Neural-network predictions (not simulated directly)

amorphous N59Si41 oxide; ML-r2SCAN+rVV10 (remark: a learned potential made the glass); energy of formation -1.86 eV atom⁻¹
amorphous Co81Hf13Si6; ML-r2SCAN meta-GGA (remark: a learned potential made the glass); energy of formation -0.06 eV atom⁻¹
amorphous In0.55Ga0.37Ge0.08Ox; ML-r2SCAN+rVV10 (remark: a learned potential made the glass); energy of formation -1.86 eV atom⁻¹
amorphous Zr69Si31 oxynitride with 43% N; ML-r2SCAN+rVV10 (remark: a learned potential made the glass); energy of formation -2.56 eV atom⁻¹
melt-quenched amorphous Zr–Hf–Al–O–N (24.5 at.% Zr, 8.4 at.% Hf, 2.1 at.% Al, 57.2 at.% O and 7.8 at.% N); ML-r2SCAN+rVV10 (remark: a learned potential made the glass); energy of formation -3.39 eV atom⁻¹
amorphous Ti62Co38 oxynitride with 22% N; ML-r2SCAN+rVV10 (remark: a learned potential made the glass); energy of formation -2.41 eV atom⁻¹
melt-quenched amorphous LaAsSe (atomic ratio La:As:Se = 28:24:48); ML-r2SCAN+rVV10 (remark: a learned potential made the glass); energy of formation -1.22 eV atom⁻¹
melt-quenched amorphous Ga<sub>21</sub>Sn<sub>15.8</sub>O<sub>63.2</sub>; ML-r2SCAN+rVV10 (remark: a learned potential made the glass); energy of formation -1.87 eV atom⁻¹